Estimated by a model fitted to DFT

2H-WS2 in P6_3/mmc, Si_W–Re_W by ML-estimated HSE06 (remark: shallow levels aren't counted) => acceptor ionization energy (0/-) 0.23 eV
monoclinic HfO2, Cr_i–P_Hf by ML-HSE06 (remark: shallow levels aren't counted) => transition level ε(2-/3-) measured from the VBM 5.07 eV
alpha-quartz SiO2, Cd_Si–C_Si by surrogate HSE06 (remark: shallow levels aren't counted) => acceptor ionization energy (0/-) 1.98 eV
sapphire (Al2O3), Mo_Al–Fe_Al by ML-predicted HSE06 (remark: shallow levels aren't counted) => acceptor ionization energy (0/-) 4.84 eV
w-AlN, N_i–Ta_Al by surrogate HSE06 (remark: shallow levels aren't counted) => transition level ε(2+/+) measured from the VBM 0.97 eV
baddeleyite (ZrO2), W_Zr–Sc_Zr by surrogate HSE06 (remark: shallow levels aren't counted) => transition level ε(+/0) measured from the VBM 3.16 eV
monoclinic InGaZnO4 in P2/m, Ge_Ga–Be_Ga, atomically ordered alloy by estimated HSE06 (remark: shallow levels aren't counted) => transition level ε(+/0) measured from the VBM 0.41 eV
diamond cubic Si, K_i–Zn_Si by ML-predicted HSE06 (remark: shallow levels aren't counted) => acceptor ionization energy (0/-) 0.33 eV
4H-SiC in P63mc, B on Si's site next to interstitial Be by surrogate HSE06 (remark: shallow levels aren't counted) => transition level ε(+/-) measured from the VBM 2.76 eV
diamond-cubic Ge in Fd-3m, Si on Ge's site next to interstitial vanadium (V, which isn't a vacancy) by ML-HSE06 (remark: shallow levels aren't counted) => transition level ε(+/0) measured from the VBM 0.64 eV
cubic In2O3, Ca_In–C_In by surrogate HSE06 (remark: shallow levels aren't counted) => transition level ε(2+/+) measured from the VBM 0.27 eV
diamond (C), Te_C–Be_C by ML-predicted HSE06 (remark: shallow levels aren't counted) => transition level ε(2+/+) measured from the VBM 0.65 eV
monoclinic ordered Hf0.5Zr0.5O2 in Pc, Si_Zr–Ca_Zr, atomically ordered alloy by ML-predicted HSE06 (remark: shallow levels aren't counted) => transition level ε(2-/4-) measured from the VBM 5.4 eV
wurtzite GaN in P63mc, Ge on Ga's site next to interstitial Na by ML-HSE06 (remark: shallow levels aren't counted) => transition level ε(2+/0) measured from the VBM 3.14 eV
beta-Si3N4, Si_N–Na_Si by ML-estimated HSE06 (remark: shallow levels aren't counted) => transition level ε(-/2-) measured from the VBM 3.47 eV
Si2N2O in Cmc21, Li on Si's site next to Nb on Si's site by surrogate HSE06 (remark: shallow levels aren't counted) => transition level ε(2-/3-) measured from the VBM 5.4 eV
β-Ga2O3, Fe_Ga–Fe_Ga by ML-estimated HSE06 (remark: shallow levels aren't counted) => acceptor ionization energy (0/-) 3.83 eV
zincite (ZnO), P_Zn–Cd_Zn by estimated HSE06 (remark: shallow levels aren't counted) => transition level ε(3+/+) measured from the VBM 1.74 eV